Surrogate-model predictions

3C-SiC, N–Cl defect pair (N_C–Clᵢ) by surrogate hybrid DFT (HSE06) → binding energy (positive if they attract) (between neutral defects) 1.51 eV